Rb2NaAc3YH15 (space group Cm) | ML-r2SCAN meta-GGA | effective hole mass 1.81 m0
Ba3Pb3Br4F8 (space group P4mm) | ML-r2SCAN meta-GGA | effective hole mass 1.95 m0
KVHBP2O9 (space group P-1) | ML-r²SCAN+U | effective hole mass 12.1 m0
Mg2CaSnS4 (space group Cmmm) | ML-r²SCAN+rVV10 | effective hole mass 0.43 m0